At the ML-r²SCAN+rVV10 level, amorphous Se$_{75}$Te$_{18}$Ge$_{7}$ (remark: a learned potential made the glass) shows a mass density (ρ) of 4.56 g/cm^3.
According to ML-r2SCAN, amorphous Zr$_{69}$Co$_{16}$Fe$_{15}$ (remark: a learned potential made the glass) has a mass density (ρ) of 6.98 g/cm^3.
At the ML-r²SCAN+rVV10 level, amorphous Se$_{43}$Ag$_{36}$S$_{15}$Ge$_{6}$ (remark: a learned potential made the glass) shows a mass density (ρ) of 6.03 g/cm^3.
According to ML-r²SCAN+rVV10, amorphous ZnO-HfO$_{2}$-TiO$_{2}$ (molar ratio 51:29:20) (remark: a learned potential made the glass) has a mass density (ρ) of 6.71 g/cm^3.
According to ML-r²SCAN+rVV10, amorphous Te$_{25}$Y$_{50}$Zr$_{25}$ (remark: a learned potential made the glass) has a mass density (ρ) of 5.44 g/cm^3.
At the ML-r²SCAN+rVV10 level, amorphous Sn68Zn19Hf8Ag5 oxide (remark: a learned potential made the glass) shows a mass density (ρ) of 6.78 g/cm^3.
At the ML-r²SCAN+rVV10 level, amorphous SnO$_{2}$-In$_{2}$O$_{3}$-Al$_{2}$O$_{3}$ (molar ratio 64.9:20.3:14.9) (remark: a learned potential made the glass) shows a mass density (ρ) of 6.11 g/cm^3.
At the ML-r²SCAN+rVV10 level, amorphous Si$_{0.53}$Al$_{0.38}$Zr$_{0.09}$O$_{0.92}$N$_{0.59}$ (remark: a learned potential made the glass) shows a mass density (ρ) of 3.17 g/cm^3.
At the ML-r²SCAN+rVV10 level, amorphous SiO$_{2}$-MgO-B$_{2}$O$_{3}$ (molar ratio 72.1:18.6:9.3) (remark: a learned potential made the glass) shows a mass density (ρ) of 2.30 g/cm^3.
According to ML-r²SCAN+rVV10, amorphous B69Mg20Ta11 oxide (remark: a learned potential made the glass) has a mass density (ρ) of 3.17 g/cm^3.
According to ML-r²SCAN+rVV10, amorphous SrO-ZrO$_{2}$ (molar ratio 61:39) (remark: a learned potential made the glass) has a mass density (ρ) of 4.72 g/cm^3.
According to ML-r²SCAN+rVV10, amorphous Y82B9Pd9 oxide (remark: a learned potential made the glass) has a mass density (ρ) of 5.17 g/cm^3.
At the ML-r²SCAN+rVV10 level, amorphous Hf70Al18Ti12 oxide (remark: a learned potential made the glass) shows a mass density (ρ) of 8.01 g/cm^3.
According to ML-r²SCAN+rVV10, amorphous Ga$_{82}$Ge$_{9}$S$_{9}$ (remark: a learned potential made the glass) has a mass density (ρ) of 5.34 g/cm^3.
According to ML-r²SCAN+rVV10, amorphous Ga$_{2}$O$_{3}$-doped La$_{2}$O$_{3}$ (2 mol% Ga$_{2}$O$_{3}$) (remark: a learned potential made the glass) has a mass density (ρ) of 6.18 g/cm^3.
According to ML-r²SCAN+rVV10, amorphous Hf$_{0.6}$La$_{0.4}$O$_{0.86}$N$_{0.62}$ (remark: a learned potential made the glass) has a mass density (ρ) of 8.20 g/cm^3.
At the ML-r²SCAN+rVV10 level, amorphous B$_{2}$O$_{3}$-doped Al$_{2}$O$_{3}$ (14 mol% B$_{2}$O$_{3}$) (remark: a learned potential made the glass) shows a mass density (ρ) of 3.04 g/cm^3.
According to ML-r2SCAN, amorphous Co$_{84}$P$_{13}$Ag$_{3}$ (remark: a learned potential made the glass) has a mass density (ρ) of 8.48 g/cm^3.
According to ML-r²SCAN+rVV10, amorphous In58Ga22W11Zn9 oxide (remark: a learned potential made the glass) has a mass density (ρ) of 6.55 g/cm^3.
At the ML-r²SCAN+rVV10 level, amorphous Se$_{78}$Sr$_{15}$S$_{7}$ (remark: a learned potential made the glass) shows a mass density (ρ) of 4.32 g/cm^3.
According to ML-r²SCAN+rVV10, amorphous Se$_{42}$Te$_{40}$Sb$_{15}$As$_{3}$ (remark: a learned potential made the glass) has a mass density (ρ) of 5.31 g/cm^3.
According to ML-r²SCAN+rVV10, amorphous Ge$_{52}$P$_{19}$Sn$_{17}$Se$_{12}$ (remark: a learned potential made the glass) has a mass density (ρ) of 5.12 g/cm^3.
At the ML-r2SCAN level, amorphous Ti$_{45}$Hf$_{31}$Nb$_{16}$Al$_{8}$ (remark: a learned potential made the glass) shows a mass density (ρ) of 8.34 g/cm^3.
According to ML-r²SCAN+rVV10, amorphous Al50Zr22Si15Hf13 oxynitride with 46% N (remark: a learned potential made the glass) has a mass density (ρ) of 4.79 g/cm^3.